Estimates, from a fitted model

# ML-estimated atomic volume Ω [Å³]; ML-estimated bulk modulus K [gigapascals]; ML-estimated formation enthalpy [eV/atom]; ML-estimated Debye temperature Θ_D [kelvin]; ML-estimated thermal conductivity κ [W/(m K)]
Ni3Te2H12C4N2S10, 15.07 16.8 -0.15 238 1.74
CeGa6Fe6, 14.59 123 -0.31 367 7.3
SrCu2SeO6, 13.44 59 -1.46 330 1.91
PrCl3O9, 14.88 31.8 -0.76 263 1.52
Ni2Li2H4NF7, 9.39 44.2 -1.92 439 2.03
IF (Cmc21), 25.3 11.8 -0.87 136 1.14
H14C5N3Br, 9.29 11.7 -0.19 304 2.11
NdGe4Ir4, 17.09 178 -0.60 266 7.3